Surrogate-model predictions for possibly hypothetical materials

## amorphous P47Ti29Nb14Zr10
ML-DFT-r2SCAN results
remark: a learned potential made the glass; the modulus is about 15% above a fully relaxed glass's
Young's modulus: 154 GPa

## amorphous Te-S-Ga (42 at.% S and 8 at.% Ga, balance Te)
ML-r2SCAN+rVV10 results
remark: a learned potential made the glass
Young's modulus: 20.0 GPa

## amorphous zirconium aluminum lanthanum yttrium oxide (Zr₀.₅₁Al₀.₃₁La₀.₀₉Y₀.₀₉O₁.₇₅₅)
ML-r2SCAN+rVV10 results
remark: a learned potential made the glass
Young's modulus: 131 GPa

## amorphous strontium silicon magnesium oxide (Sr₀.₅₁Si₀.₄₂Mg₀.₀₇O₁.₄₂)
ML-r2SCAN+rVV10 results
remark: a learned potential made the glass
Young's modulus: 65 GPa

## amorphous Si-Mo-C-H (24 at.% Mo, 16 at.% C and 15 at.% H, balance Si, density 2.000 g/cm³)
ML-r2SCAN+rVV10 results
remark: a learned potential made the glass
Young's modulus: 120 GPa

## amorphous Se-S-Ge (20 at.% S and 14 at.% Ge, balance Se)
ML-r2SCAN+rVV10 results
remark: a learned potential made the glass
Young's modulus: 11.6 GPa

## amorphous zinc tin magnesium oxide (Zn₀.₆Sn₀.₃Mg₀.₁O₁.₃)
ML-r2SCAN+rVV10 results
remark: a learned potential made the glass
Young's modulus: 111 GPa

## amorphous Ge63Sb7Se30
ML-r2SCAN+rVV10 results
remark: a learned potential made the glass
Young's modulus: 48.7 GPa

## amorphous Sr54In37Ag9 oxide
ML-r2SCAN+rVV10 results
remark: a learned potential made the glass
Young's modulus: 64 GPa

## non-crystalline SnO₂–In₂O₃–ZrO₂–ZnO (60.6 mol% SnO₂, 14.3 mol% In₂O₃, 17.1 mol% ZrO₂, 8 mol% ZnO)
ML-r2SCAN+rVV10 results
remark: a learned potential made the glass
Young's modulus: 123 GPa

## amorphous strontium niobium lanthanum oxide (Sr₀.₄₇Nb₀.₄₃La₀.₁O₁.₆₉₅)
ML-r2SCAN+rVV10 results
remark: a learned potential made the glass
Young's modulus: 61 GPa

## amorphous Zr-Mg-O (cation ratio Zr:Mg = 98:2)
ML-r2SCAN+rVV10 results
remark: a learned potential made the glass
Young's modulus: 140 GPa

## amorphous Te-Ge-Ta-S (34 at.% Ge, 20 at.% Ta and 11 at.% S, balance Te)
ML-r2SCAN+rVV10 results
remark: a learned potential made the glass
Young's modulus: 40.7 GPa

## amorphous (Si₀.₅₉Ti₀.₄₁)O₂
ML-r2SCAN+rVV10 results
remark: a learned potential made the glass
Young's modulus: 67 GPa

## amorphous tellurium indium aluminum zirconium oxide (Te₀.₃In₀.₂₈Al₀.₂₄Zr₀.₁₈O₁.₇₄)
ML-r2SCAN+rVV10 results
remark: a learned potential made the glass
Young's modulus: 89 GPa

## amorphous silicon germanium aluminum oxide (Si₀.₅₁Ge₀.₄₁Al₀.₀₈O₁.₉₆)
ML-r2SCAN+rVV10 results
remark: a learned potential made the glass
Young's modulus: 58 GPa

## amorphous Si57B23Hf20 oxynitride with 60% N
ML-r2SCAN+rVV10 results
remark: a learned potential made the glass
Young's modulus: 146 GPa

## amorphous Te₃₀.₇Al₁₁.₄O₁₆.₈N₄₁.₁
ML-r2SCAN+rVV10 results
remark: a learned potential made the glass
Young's modulus: 53 GPa

## amorphous strontium lithium aluminum oxide (Sr₀.₆₇Li₀.₁₉Al₀.₁₄O₀.₉₇₅)
ML-r2SCAN+rVV10 results
remark: a learned potential made the glass
Young's modulus: 60 GPa

## amorphous titanium lanthanum silicon zirconium oxide (Ti₀.₅₉La₀.₂₁Si₀.₁₃Zr₀.₀₇O₁.₈₉₅)
ML-r2SCAN+rVV10 results
remark: a learned potential made the glass
Young's modulus: 104 GPa

## amorphous silicon sodium germanium oxide (Si₀.₆₉Na₀.₂₃Ge₀.₀₈O₁.₆₅₅)
ML-r2SCAN+rVV10 results
remark: a learned potential made the glass
Young's modulus: 56 GPa

## amorphous Si₃₂.₂La₉.₁O₂₀N₃₈.₇
ML-r2SCAN+rVV10 results
remark: a learned potential made the glass
Young's modulus: 143 GPa

## amorphous tin gallium tungsten magnesium oxide (Sn₀.₇₁Ga₀.₁₇W₀.₀₇Mg₀.₀₅O₁.₉₃₅)
ML-r2SCAN+rVV10 results
remark: a learned potential made the glass
Young's modulus: 122 GPa

## amorphous Zr50N45W5
ML-DFT-r2SCAN results
remark: a learned potential made the glass; the modulus is about 15% above a fully relaxed glass's
Young's modulus: 187 GPa

## amorphous barium boron silicon oxide (Ba₀.₃₉B₀.₃₁Si₀.₃O₁.₄₅₅)
ML-r2SCAN+rVV10 results
remark: a learned potential made the glass
Young's modulus: 45.8 GPa

## amorphous Ti-S-Te (24 at.% S and 20 at.% Te, balance Ti)
ML-r2SCAN+rVV10 results
remark: a learned potential made the glass
Young's modulus: 86 GPa

## amorphous Si₃₃.₁Al₇.₃O₂₄.₄N₃₅.₂
ML-r2SCAN+rVV10 results
remark: a learned potential made the glass
Young's modulus: 187 GPa

## amorphous Ta-H (11 at.% H, balance Ta, density 2.656 g/cm³)
ML-r2SCAN+rVV10 results
remark: a learned potential made the glass
Young's modulus: 190 GPa

## amorphous phosphorus titanium oxide (P₀.₅₁Ti₀.₄₉O₂.₂₅₅)
ML-r2SCAN+rVV10 results
remark: a learned potential made the glass
Young's modulus: 70 GPa

## amorphous Ni-W-Si (18 at.% W and 5 at.% Si, balance Ni)
ML-DFT-r2SCAN results
remark: a learned potential made the glass; the modulus is about 15% above a fully relaxed glass's
Young's modulus: 150 GPa

## a-Si0.95Y0.05O0.907N0.712
ML-r2SCAN+rVV10 results
remark: a learned potential made the glass
Young's modulus: 145 GPa

## amorphous Zr₂₆.₅Si₁₁.₃O₃₅.₅N₂₆.₇
ML-r2SCAN+rVV10 results
remark: a learned potential made the glass
Young's modulus: 143 GPa